Rough figures, taken from calculations and perturbed at random

Hf0.5Zr0.5O2 in hafnia's polar orthorhombic form, with Hf and Zr in alternate (001) planes, N_O-Ti_Hf pair by approximate HSE06 → defect-pair binding energy for N_O(+1) + Ti_Hf(0) → N_O–Ti_Hf(+1) 0.87 eV
4H-SiC, complex of N on the C site and substitutional S on the C sublattice by approximate HSE06 → fixed-charge binding energy (q = 0) 0.36 eV
polar orthorhombic HfO2, O vacancy paired with interstitial H by approximate HSE06 (remark: the atom fills the vacancy) → charge-neutral pair binding energy 2.83 eV
wurtzite GaN, Mg substituting for Ga directly beside one Sn atom in place of a host Ga atom by approximate HSE06 → binding energy (positive if they attract) (between neutral defects) 3.39 eV
monoclinic ZrO2, one Ga atom in place of a host Zr atom and Ca occupying one Zr site on neighbouring sites by approximate HSE06 (remark: the host may rearrange around Ca_Zr–Ga_Zr(+1); a lower state of Ca_Zr–Ga_Zr(+1) may be missing; the host may rearrange around Ca_Zr(0); the host may rearrange around Ga_Zr(+2)) → pair binding energy for a Fermi level at the host's own trapped hole's level 1.23 eV
α-Al2O3 in R-3c, Ge at a site normally held by Al with Zr substituting for Al as its nearest neighbour by approximate HSE06 → association energy for Ge_Al(-1) + Zr_Al(+1) → Ge_Al–Zr_Al(0) 1.76 eV
tungstenite (WS2) in P63/mmc, 1NN complex of the W monovacancy with Nb substituting for W by approximate HSE06 → binding energy of the complex formed via Nb_W(-1) + v_W(0) → Nb_W–v_W(-1) 0.02 eV
cubic GaP, N on P's site next to a vacancy of Ga by approximate HSE06 (remark: N_P–v_Ga can rearrange into a lower defect; v_Ga can rearrange into a lower defect) → fixed-charge binding energy for N_P(0) + v_Ga(0) → N_P–v_Ga(0) -0.1 eV
β-Si3N4, O atom at an interstitial site beside P replacing a Si atom by approximate HSE06 → neutral binding energy 3.18 eV
hafnon (HfSiO4), aluminum at a silicon site next to yttrium substituting for hafnium by approximate HSE06 → binding energy (positive if they attract) (Al_Si(-1) + Y_Hf(-1) → Al_Si–Y_Hf(-2)) -0.01 eV
rutile TiO2 in P42/mnm, Al at a site normally held by Ti and one Nb atom in place of a host Ti atom side by side by approximate HSE06 (remark: sensitive to the host's soft mode) → binding energy (positive if they attract) (Al_Ti(+1) + Nb_Ti(+1) → Al_Ti–Nb_Ti(+2)) -0.4 eV
rutile GeO2, Ga on Ge's site next to a vacancy of O by approximate HSE06 → binding energy when E_F lies at the conduction band's bottom 0.53 eV
wurtzite AlN, C on N's site next to Sc on Al's site by approximate HSE06 (remark: C_N–Sc_Al(+4) may not be converged; C_N(+4) may not be converged) → binding energy of the complex formed via C_N(+4) + Sc_Al(0) → C_N–Sc_Al(+4) 0.51 eV
β-Ga2O3 in C2/m, nearest-neighbor pair of Ge replacing a Ga atom and a C atom occupying an O site by approximate HSE06 (remark: C_O–Ge_Ga(+5) may not be converged; the host may rearrange around C_O–Ge_Ga(+5)) → energy lowering upon pairing, C_O(+4) + Ge_Ga(+1) → C_O–Ge_Ga(+5) -1.68 eV
bixbyite In2O3, Sn_In-H_i complex by approximate HSE06 → energy released by the reaction Sn_In(+1) + H_i(+1) → Sn_In–H_i(+2) -0.31 eV
2H-WSe2 in P63/mmc, H_i interstitial beside Ta replacing a W atom by approximate HSE06 → binding energy for all-neutral constituents 1.51 eV